Rough figures, taken from calculations and perturbed at random.

Checked the approximate r2SCAN meta-GGA upper bound on the migration barrier (within the (1 -1 0) plane) for Cl migration by the interstitial mechanism in TiO2 (P42/mnm, rutile, charge +1) and got 1.32 eV.
The entry for germanium sitting on gallium or indium sites where the In0.5Ga0.5As layer meets the underlying InP(001) (0.72×10¹⁴ per cm²) records the approximate r2SCAN meta-GGA segregation energy (from the interior of InP) as -0.20 eV.
Question: For a La–La defect pair (LaZr–LaZr) in HfZrO4 (Pc, #7, an ordered alloy) (remark: La_Zr–La_Zr(+1) has rearranged away from the named sites; the host may rearrange around La_Zr–La_Zr(+1); a lower state of La_Zr–La_Zr(+1) may be missing; La_Zr–La_Zr(0) has rearranged away from the named sites; the host may rearrange around La_Zr–La_Zr(0)), what is the transition level above valence band (+1/0) in approximate r2SCAN meta-GGA? Answer: 0.04 eV.
Note on Y-vacancy-assisted migration of Y-site Sc in YOF (R-3m, #166, rhombohedral, charge state -3): top of the highest hop in which the guest moves with approximate r2SCAN meta-GGA is 2.85 eV.
In this work, the metastable transition level above valence band (+5/+4) for a Sb–N defect pair (SbSn–NO) in rutile SnO2 (P4_2/mnm, #136) at the approximate HSE06 hybrid DFT level is about 1.16 eV.
Entry for O-vacancy-assisted migration of O-site Cl in Ga2O3 (C2/m, #12, β-phase, charge state +3) (remark: The guest and the vacancy have formal charges of one sign, so they may repel, and be kept together only by the definition): approximate r2SCAN meta-GGA upper bound on the migration barrier (in all three dimensions) = 3.04 eV.
